Machine-learning estimates, not calculations

[ML-predicted HSE] tetragonal rutile O2Sn, Ni-Li pair (Ni_{i}–Li_{i}): E_b (> 0 is attractive) for Li_{i}^+ + Ni_{i}^0 ⇌ (Li_{i}-Ni_{i})^+ = 0.24 eV
[ML-predicted HSE] rutile (O2Ti), Co-Si pair (Co_{i}–Si_{Ti}): E_b (> 0 is attractive) for Si_{Ti}^0 + Co_{i}^3+ ⇌ (Si_{Ti}-Co_{i})^3+ = 0.46 eV
[ML-estimated HSE] romarchite (OSn), Si-N pair (Si_{Sn}–N_{O}): E_b (> 0 is attractive) for n-type limit, E_F = E_c = 0.01 eV
[ML-estimated HSE] cubic diamond (C), N-F pair (N_{i}–F_{i}): E_b (> 0 is attractive) for F_{i}^- + N_{i}^+ ⇌ (F_{i}-N_{i})^0 = 2.8 eV
[ML-predicted HSE] zinc blende GeSi, Ge-Au pair (Ge_{Si}–Au_{Ge}), alloy with ordered site occupancy: E_b (> 0 is attractive) for Au_{Ge}^- + Ge_{Si}^0 ⇌ (Au_{Ge}-Ge_{Si})^- = 0.53 eV
[ML-estimated HSE] beta-N4Si3 (P63/m), Se-P pair (Se_{N}–P_{Si}): E_b (> 0 is attractive) for P_{Si}^- + Se_{N}^+ ⇌ (P_{Si}-Se_{N})^0 = 2.08 eV
[ML-HSE] h-BN, Hf-Fe pair (Hf_{B}–Fe_{B}): E_b (> 0 is attractive) for neutral defects = 2.41 eV
[ML-predicted HSE] monoclinic HfO2 (P21/c), Nb-In pair (Nb_{Hf}–In_{Hf}): E_b (> 0 is attractive) for In_{Hf}^0 + Nb_{Hf}^+ ⇌ (In_{Hf}-Nb_{Hf})^+ = 0.12 eV